Machine-learning estimates, not calculations

[ML-r2SCAN+rVV10] cubic Nb3Sn (100) on top of cubic Ra (110): work of separation = 1.55 J/m²
[ML-r2SCAN+rVV10] cubic LaSb (100) on top of hexagonal AuSn (10-11): work of separation = 1.28 J/m²
[ML-r2SCAN+rVV10] trigonal Ta2C (01-11) on top of tetragonal Ta5Si3 (110): work of separation = 4.15 J/m²
[ML-r2SCAN+rVV10] orthorhombic P (010) on top of tetragonal ScVO4 (101): work of separation = 0.44 J/m²
[ML-r2SCAN+rVV10] hexagonal ZrB2 (11-20) on top of orthorhombic Sr2PdO3 (001) (remark: this method failed a lab check: work of separation): work of separation = 1.97 J/m²
[ML-r2SCAN+rVV10] Pm-3m Ti3AlC(100) on P4/mmm CoPt(100): work of separation = 4.64 J/m²
[ML-r2SCAN+rVV10] cubic Mg2Sn (110) on top of tetragonal InGaAs2 (100) [zincblende (110)]: work of separation = 0.87 J/m²
[ML-r2SCAN+rVV10] orthorhombic YScO3 (001) on top of cubic Rb2Se (110): work of separation = 0.88 J/m²
[ML-r2SCAN+rVV10] cubic TmMg (100) on top of cubic HfW2 (100): work of separation = 3.98 J/m²
[ML-r2SCAN+rVV10] P63/mmc Ta4AlC3(0001) on Pnma ZrGe(010): work of separation = 3.7 J/m²
[ML-r2SCAN+rVV10] P6/mmm ThNi2(0001) on Cmcm YGe(010): work of separation = 3.29 J/m²
[ML-r2SCAN+rVV10] Ce (001) in contact with V-ended A15-structured V3Si (001) (remark: this method has passed no lab check, and failed one on pairs that react): work of separation = 3.09 J/m²
[ML-r2SCAN+rVV10] cubic GaAs (100) on top of tetragonal Cu2CdGeSe4 (001): work of separation = 1.15 J/m²
[ML-r2SCAN+rVV10] cubic Au (100) on top of hexagonal NiSb (0001): work of separation = 2.8 J/m²
[ML-r2SCAN+rVV10] cubic HoRh (110) on top of hexagonal Hf5Ge3 (10-10): work of separation = 3.31 J/m²
[ML-r2SCAN+rVV10] Pmmn TaNi3(001) on P4/mmm Ba2Nb5O9(001): work of separation = 2.01 J/m²